Surrogate-model predictions for materials that may not exist.

Calculations on amorphous Ca72Cu28 with ML-DFT (r2SCAN) (remark: a learned potential made the glass; the modulus is about 15% above a fully relaxed glass's) yield a Young's modulus of 21.8 GPa.

Calculations on amorphous Y oxynitride with 43% N with ML-r²SCAN+rVV10 (remark: a learned potential made the glass) yield a Young's modulus of 102 GPa.